Predictions of a model fitted to DFT for materials that may not exist

compound & method & remark & interfacial work of separation [J m-2] \\
\hline
Ba(110) on Pd2Si(11−21) (Fe2P structure) & ML-r²SCAN+rVV10 & this method failed a lab check & 2.10 \\
titanium nitride (001) deposited on Ti-ended titanium silicon carbide (0001) & ML-r²SCAN+rVV10 & this method failed a lab check & 2.89 \\
nickel (111) deposited on tungsten disilicide (110) & ML-r²SCAN+rVV10 & this method failed a lab check & 4.63 \\
nickel (111) deposited on lanthanum aluminate (10$\bar{1}$0) & ML-r²SCAN+rVV10 & this method failed a lab check & 1.24 \\